Compound; Symmetry; Functional; Result
Cd3Se2O; Cc; ML-r2SCAN+rVV10; net spin moment 0.000 μ_B/atom
Ge9H18B10; P-1; ML-r2SCAN+rVV10 shifted to the HSE06 gap; static refractive index n(0) 2.23